Calculated results with some random noise added

approximate HSE06 predicts that a pair made of substitutional nitrogen on the oxygen site and substitutional titanium on the hafnium site in monoclinic HfO$_2$ has a (−3/−2) level relative to the valence band maximum of 5.35 eV. approximate HSE06 gives N on O's site next to Ti on Hf's site in HfZrO4 in Pc (an ordered alloy) a (−2/−1) level relative to the valence band maximum of 3.73 eV. approximate HSE06 predicts that a pair made of substitutional nitrogen on the carbon site and substitutional phosphorus on the silicon site in 4H-SiC has a (0/+2) level relative to the valence band maximum of 2.07 eV. approximate HSE06 predicts that a pair made of substitutional zinc on the aluminum site and a copper interstitial defect in α-Al$_2$O$_3$ (remark: Zn_Al–Cu_i can rearrange into a lower defect) has a (0/+1) level relative to the valence band maximum of 2.89 eV. approximate HSE06 gives a pair made of substitutional iron on the gallium site and substitutional nitrogen on the oxygen site in beta-Ga$_2$O$_3$ a (−1/0) level relative to the valence band maximum of 2.69 eV.